## YHf4Co5 (P4/mmm)
ML-r2SCAN results
reflectance dip wavelength: 613 nm

## Ba4Pd2Zn3 (C2/m)
ML-r2SCAN results
RMS Fermi velocity: 3.54 ×10⁵ m/s